* Rb<sub>3</sub>Sr<sub>3</sub>Mg<sub>3</sub>Bi<sub>7</sub>Te<sub>18</sub> (P1, no. 1): ML-HSE06 predicted band gap 1.3 eV
* amorphous Si61B26Li13 oxide: ML-r²SCAN+rVV10 (remark: a learned potential made the glass) formation energy -2.8 eV/atom